| formula | functional | predicted first layer's gap [eV] |
|---|---|---|
| In<sub>0.125</sub>Al<sub>0.6875</sub>Ga<sub>0.1875</sub>N/Ga<sub>0.75</sub>In<sub>0.25</sub>N heterostructure on a (10−10) Al<sub>0.625</sub>Ga<sub>0.375</sub>N substrate | ML-HSE06 + spin-orbit coupling | 3.95 |
| CdS0.75Te0.25/Hg0.1875Mg0.8125S on Al0.625Ga0.375As(001) | ML-HSE06 + spin-orbit coupling | 1.28 |
| In<sub>0.6875</sub>Ga<sub>0.3125</sub>As<sub>0.8125</sub>P<sub>0.1875</sub>/Al<sub>0.5625</sub>In<sub>0.4375</sub>As heterostructure on a (001) Zn<sub>0.875</sub>Cd<sub>0.125</sub>Se substrate | ML-HSE06 + spin-orbit coupling | 0.70 |
| GaSb<sub>0.5</sub>As<sub>0.5</sub>/InP<sub>0.625</sub>As<sub>0.375</sub> heterostructure on a (110) GaAs substrate | ML-HSE06 + spin-orbit coupling | 0.71 |
| Al0.1875Ga0.8125As0.75P0.25/ZnSe0.75Te0.25 on ZnSe0.75Te0.25(110) | ML-HSE06 + spin-orbit coupling | 1.26 |
| AlSb/Al<sub>0.8125</sub>Ga<sub>0.1875</sub>As<sub>0.125</sub>Sb<sub>0.875</sub> heterostructure on a (001) GaSb substrate | ML-HSE06 + spin-orbit coupling | 1.45 |
| Ga<sub>0.125</sub>Al<sub>0.875</sub>As/In<sub>0.5</sub>Al<sub>0.5</sub>As<sub>0.25</sub>P<sub>0.75</sub> heterostructure on a (001) GaAs<sub>0.5625</sub>Sb<sub>0.4375</sub> substrate | ML-HSE06 + spin-orbit coupling | 1.67 |
| Sn<sub>0.125</sub>Ge<sub>0.875</sub>/Ga<sub>0.75</sub>Al<sub>0.25</sub>As heterostructure on a (001) GaAs substrate | ML-HSE06 + spin-orbit coupling | 0.320 |